Output of a DFT surrogate for possibly hypothetical materials (not simulated directly):

[ML-DFT (r2SCAN)] λ-BLaO3, T/K = 300: isotopically pure lattice thermal conductivity = 4 W/(m K)
[ML-r²SCAN+U] monoclinic NiS6V2 [C2/c], T/K = 300: isotopically pure lattice thermal conductivity = 3 W/(m K)
[ML-DFT (r2SCAN)] ScAl3HO5 [C2/m]: mean lattice thermal conductivity with one isotope of each element at 300 K by the Boltzmann equation in r2SCAN = 18 W/(m K)
[ML-DFT (r2SCAN)] tetragonal BCuO2 [I-42d]: mean lattice thermal conductivity with one isotope of each element at 300 K by the Boltzmann equation in r2SCAN = 5 W/(m K)
[ML-DFT (r2SCAN)] orthorhombic LiO3ScTl2 [Pnma]: mean lattice thermal conductivity with one isotope of each element at 300 K by the Boltzmann equation in r2SCAN = 1.2 W/(m K)
[ML-r²SCAN+rVV10] orthorhombic BeMgTe3Zn [Imm2], temperature: 300: mean lattice thermal conductivity with one isotope of each element at 300 K by the Boltzmann equation in r2SCAN = 13 W/(m K)
[ML-DFT (r2SCAN)] orthorhombic Au2O5Pb [Pmn21]: mean lattice thermal conductivity with one isotope of each element at 300 K by the Boltzmann equation in r2SCAN = 5 W/(m K)
[ML-DFT (r2SCAN)] Na3AmF8 [C2/m], at 300 K: isotopically pure lattice thermal conductivity = 1.3 W/(m K)
[ML-DFT (r2SCAN)] monoclinic BiLi5O [P21]: mean lattice thermal conductivity with one isotope of each element at 300 K by the Boltzmann equation in r2SCAN = 1.8 W/(m K)
[ML-r²SCAN+rVV10] orthorhombic Cs2MgP2 [Cmcm], T/K = 300: isotopically pure lattice thermal conductivity = 1.1 W/(m K)
[ML-DFT (r2SCAN)] orthorhombic ErInO3 [Pnma], T/K = 300: isotopically pure lattice thermal conductivity = 2.1 W/(m K)
[ML-DFT (r2SCAN)] monoclinic Ca3K2O10Si3 [C2/c], T/K = 300: isotopically pure lattice thermal conductivity = 2.3 W/(m K)
[ML-r²SCAN+rVV10] NaBaYCl6 [P-31c], at 300 K: isotopically pure lattice thermal conductivity = 0.8 W/(m K)
[ML-DFT (r2SCAN)] orthorhombic B3GaMgO7 [Cmme], T/K = 300: isotopically pure lattice thermal conductivity = 18 W/(m K)
[ML-DFT (r2SCAN)] tetragonal GaO6SbTi [P42nm], T/K = 300: isotopically pure lattice thermal conductivity = 13 W/(m K)
[ML-DFT (r2SCAN)] tetragonal ordered Zn0.25Cd0.75Te0.5S0.5 [P-4m2], T/K = 300: isotopically pure lattice thermal conductivity = 4 W/(m K)
[ML-DFT (r2SCAN)] monoclinic Cu2NpSe3 [C2/m]: mean lattice thermal conductivity with one isotope of each element at 300 K by the Boltzmann equation in r2SCAN = 1.8 W/(m K)
[ML-r²SCAN+rVV10] orthorhombic As2Ba2Mg [Ibam], T/K = 300: isotopically pure lattice thermal conductivity = 1.7 W/(m K)
[ML-r²SCAN+rVV10] triclinic Au8CaIn8Mg7Se24 [P-1]: mean lattice thermal conductivity with one isotope of each element at 300 K by the Boltzmann equation in r2SCAN = 0.5 W/(m K)
[ML-DFT (r2SCAN)] Li3ScO3 [R-3]: mean lattice thermal conductivity with one isotope of each element at 300 K by the Boltzmann equation in r2SCAN = 7 W/(m K)
[ML-DFT (r2SCAN)] triclinic Cs2Na2O4Ti [P-1], temperature: 300: mean lattice thermal conductivity with one isotope of each element at 300 K by the Boltzmann equation in r2SCAN = 1.0 W/(m K)
[ML-r²SCAN+U] Sr9V12Si9O46 [R-3c], at 300 K: isotopically pure lattice thermal conductivity = 2.6 W/(m K)
[ML-DFT (r2SCAN)] cubic O6PuRb2Sc [Fm-3m], T/K = 300: isotopically pure lattice thermal conductivity = 7 W/(m K)
[ML-r²SCAN+rVV10] Bi4Te5O [Cm]: mean lattice thermal conductivity with one isotope of each element at 300 K by the Boltzmann equation in r2SCAN = 1.0 W/(m K)
[ML-DFT (r2SCAN)] NH4CsF2 [Pnma], at 300 K: isotopically pure lattice thermal conductivity = 1.2 W/(m K)
[ML-r²SCAN+U] cubic NiO6Sc3 [Pa-3], T/K = 300: isotopically pure lattice thermal conductivity = 10 W/(m K)
[ML-DFT (r2SCAN)] monoclinic Cr2LiO8Y [P2/c], T/K = 300: isotopically pure lattice thermal conductivity = 1.2 W/(m K)
[ML-DFT (r2SCAN)] orthorhombic CdInS4Y [Imma], temperature: 300: mean lattice thermal conductivity with one isotope of each element at 300 K by the Boltzmann equation in r2SCAN = 4 W/(m K)
[ML-DFT (r2SCAN)] K2Rb6LiGa2AsF18 [Fm-3m], at 300 K: isotopically pure lattice thermal conductivity = 0.8 W/(m K)
[ML-r²SCAN+U] orthorhombic Ag4CoF8Ni [Pbam], T/K = 300: isotopically pure lattice thermal conductivity = 1.3 W/(m K)
[ML-r²SCAN+U] monoclinic BaGeO8P2 [C2], T/K = 300: isotopically pure lattice thermal conductivity = 3 W/(m K)
[ML-r²SCAN+rVV10] monoclinic Ba8S2Se5SnTe3 [C2/m], T/K = 300: isotopically pure lattice thermal conductivity = 1.4 W/(m K)